crystal; functional; remark; gravimetric density [g/cm3]
a-Si–Te–Se (4 at.% Si, 73 at.% Te and 23 at.% Se); ML-r2SCAN+rVV10; a learned potential made the glass; 5.32
a-Ti0.51In0.34Sn0.15Ox; ML-r2SCAN+rVV10; a learned potential made the glass; 5.41